compound & symmetry & case & functional & remark & result \\
\hline
barium zirconium borate & No. 11 & boron monovacancy, under the most favorable growth conditions for the defect & ML-r2SCAN with HSE06 band edges & further charges may be stable & formation energy with Fermi level in mid gap 2.5 eV \\
Li$_2$CuI$_3$ & No. 36 & tellurium replacing iodine & an ML model of the study of a defect (r2SCAN, against HSE06's band edges) & further charges may be stable & defect's formation energy in mid-gap, under the growth that favours it 0.6 eV \\
MgHgSeS & R3m & As on Se's site & an ML model of the study of a defect (r2SCAN+rVV10, against HSE06's band edges) & further charges may be stable & defect's formation energy in mid-gap, under the growth that favours it 1.1 eV \\
Cs$_2$PdF$_5$ & No. 111 & interstitial gold, under the most favorable growth conditions for the defect & ML-r2SCAN+rVV10 with HSE06 band edges & further charges may be stable & formation energy with Fermi level in mid gap 1.5 eV \\
GaAl7O12 & R-3 & Rh on Ga's site & an ML model of the study of a defect (r2SCAN, against HSE06's band edges) & further charges may be stable & defect's formation energy in mid-gap, under the growth that favours it 0.6 eV \\
Lu$_5$GaS$_9$ & No. 2 & lutetium antisite on the sulfur site, under the most favorable growth conditions for the defect & ML-r2SCAN+rVV10 with HSE06 band edges & further charges may be stable & formation energy with Fermi level in mid gap 3.7 eV \\
lutetium niobate & No. 15 & tungsten replacing niobium, under the most favorable growth conditions for the defect & ML-r2SCAN with HSE06 band edges & further charges may be stable & formation energy with Fermi level in mid gap -1.2 eV \\
Sr$_6$CaZr(BO$_3$)$_6$ & No. 148 & hafnium replacing calcium, under the most favorable growth conditions for the defect & ML-r2SCAN with HSE06 band edges & further charges may be stable & formation energy with Fermi level in mid gap -0.9 eV \\
alpha-calcium silicon nitride & - & carbon replacing nitrogen, under the most favorable growth conditions for the defect & ML-r2SCAN with HSE06 band edges & further charges may be stable & formation energy with Fermi level in mid gap 1.3 eV \\
YGaO$_3$ & No. 62 & interstitial fluorine & an ML model of the study of a defect (r2SCAN, against HSE06's band edges) & further charges may be stable & defect's formation energy in mid-gap, under the growth that favours it 3.7 eV \\
InSbSe & No. 8 & fluorine replacing selenium, under the most favorable growth conditions for the defect & ML-r2SCAN+rVV10 with HSE06 band edges & further charges may be stable & formation energy with Fermi level in mid gap 1.2 eV \\
KNa$_3$Sn$_4$P$_4$ & No. 12 & sulfur replacing phosphorus, under the most favorable growth conditions for the defect & ML-r2SCAN with HSE06 band edges & further charges may be stable & formation energy with Fermi level in mid gap 1.3 eV \\
ScBi3Te6 & P21/m & Sc vacancy, in the growth that favours it most & ML-r2SCAN+rVV10 with HSE06 band edges & further charges may be stable & formation energy with Fermi level in mid gap 0.4 eV \\
MgBa$_2$O$_3$ & No. 44 & aluminum replacing magnesium, under the most favorable growth conditions for the defect & ML-r2SCAN with HSE06 band edges & further charges may be stable & formation energy with Fermi level in mid gap -1.2 eV \\
Zn2SnO4 & Imma & interstitial H & an ML model of the study of a defect (r2SCAN, against HSE06's band edges) & further charges may be stable & defect's formation energy in mid-gap, under the growth that favours it 0.0 eV \\
CuGaSeS & No. 24 & magnesium replacing gallium, under the most favorable growth conditions for the defect & ML-r2SCAN with HSE06 band edges & further charges may be stable & formation energy with Fermi level in mid gap 0.1 eV \\
zinc gallium telluride & No. 82 & gallium self-interstitial, under the most favorable growth conditions for the defect & ML-r2SCAN+rVV10 with HSE06 band edges & further charges may be stable & formation energy with Fermi level in mid gap 1.8 eV \\
SmAlO3 & R3c & interstitial H & an ML model of the study of a defect (r2SCAN, against HSE06's band edges) & further charges may be stable & defect's formation energy in mid-gap, under the growth that favours it 1.9 eV \\
β-silicon triboride & - & interstitial aluminum & an ML model of the study of a defect (r2SCAN, against HSE06's band edges) & further charges may be stable & defect's formation energy in mid-gap, under the growth that favours it 2.2 eV \\
aluminum monosulfide & No. 166 & fluorine replacing sulfur, under the most favorable growth conditions for the defect & ML-r2SCAN+rVV10 with HSE06 band edges & further charges may be stable & formation energy with Fermi level in mid gap 1.6 eV \\
Hg$_3$Ti$_2$Se$_7$ & No. 36 & selenium self-interstitial, under the most favorable growth conditions for the defect & ML-r2SCAN with HSE06 band edges & further charges may be stable & formation energy with Fermi level in mid gap 1.0 eV \\
Ca$_3$W$_2$O$_9$ & No. 79 & nitrogen replacing tungsten, under the most favorable growth conditions for the defect & ML-r2SCAN with HSE06 band edges & further charges may be stable & formation energy with Fermi level in mid gap 4.8 eV \\
Li2CaGeO4 & I-42m & La on Ca's site, in the growth that favours it most & ML-r2SCAN with HSE06 band edges & further charges may be stable & formation energy with Fermi level in mid gap -0.3 eV \\
Nd$_4$SeS$_5$ & No. 12 & sulfur monovacancy, under the most favorable growth conditions for the defect & ML-r2SCAN with HSE06 band edges & further charges may be stable & formation energy with Fermi level in mid gap -1.3 eV \\
tellurium & No. 148 & substitutional nitrogen atom, under the most favorable growth conditions for the defect & ML-r2SCAN+rVV10 with HSE06 band edges & further charges may be stable & formation energy with Fermi level in mid gap 3.4 eV \\
CsTbZnSe$_3$ & No. 63 & calcium replacing cesium, under the most favorable growth conditions for the defect & ML-r2SCAN+rVV10 with HSE06 band edges & further charges may be stable & formation energy with Fermi level in mid gap 1.2 eV \\
Y2Si2O7 & P21/m & La on Y's site, in the growth that favours it most & ML-r2SCAN with HSE06 band edges & further charges may be stable & formation energy with Fermi level in mid gap 0.3 eV \\
CdP2 & P43212 & In on P's site & an ML model of the study of a defect (r2SCAN, against HSE06's band edges) & further charges may be stable & defect's formation energy in mid-gap, under the growth that favours it 1.9 eV \\
Mg3BeS4 & P-43m & P on S's site & an ML model of the study of a defect (r2SCAN, against HSE06's band edges) & further charges may be stable & defect's formation energy in mid-gap, under the growth that favours it 1.6 eV \\
CsNa$_2$P$_{11}$ & No. 155 & cesium monovacancy, under the most favorable growth conditions for the defect & ML-r2SCAN with HSE06 band edges & further charges may be stable & formation energy with Fermi level in mid gap 0.6 eV \\
Bi$_2$Te$_2$Se & No. 166 & interstitial carbon & an ML model of the study of a defect (r2SCAN+rVV10, against HSE06's band edges) & further charges may be stable & defect's formation energy in mid-gap, under the growth that favours it 4.3 eV \\